A fitted model's guesses for materials that may not exist:

At the ML-DFT-r2SCAN level, a dilute Ag solute in Cr (Im-3m) shows a heat of solution from its element of 1.91 eV.
At the ML-DFT-r2SCAN level, a dilute S solute in W (Pm-3n) shows a heat of solution from its element of 2.31 eV.
At the ML-DFT-r2SCAN level, a dilute Mn solute in In (I4/mmm) shows a heat of solution from its element of 0.41 eV.
According to ML-DFT-r2SCAN, a dilute Ag solute in Ta (Im-3m) has a heat of solution from its element of 1.00 eV.
At the ML-DFT-r2SCAN level, Ti at infinite dilution in Fe (Pm-3n, no. 223) shows a heat of solution from its element of -0.36 eV.
At the ML-DFT-r2SCAN level, Te at infinite dilution in γ-Ni shows a heat of solution from its element of 0.73 eV.
At the ML-DFT-r2SCAN level, a dilute Sc solute in Pt (Fm-3m) shows a heat of solution from its element of -4.37 eV.
According to ML-r²SCAN+rVV10, a dilute substitutional C impurity (C_P) in P (Cmce, no. 64) has a heat of solution from its element of 1.47 eV.
According to ML-DFT-r2SCAN, Mn at infinite dilution in Co (P63/mmc, no. 194) has a heat of solution from its element of 0.21 eV.
According to ML-DFT-r2SCAN, Au at infinite dilution in fcc Cu has a heat of solution from its element of 0.11 eV.
At the ML-DFT-r2SCAN level, a dilute Zn solute in Re (Im-3m) shows a heat of solution from its element of 0.52 eV.
At the ML-DFT-r2SCAN level, a dilute Sb solute in Hf (P63/mmc) shows a heat of solution from its element of -0.86 eV.